Machine-learning estimates, not calculations

[ML-predicted r²SCAN+rVV10] cubic YPd3(111)/fcc Pt(100) junction: ideal work of separation = 3.9 J/m^2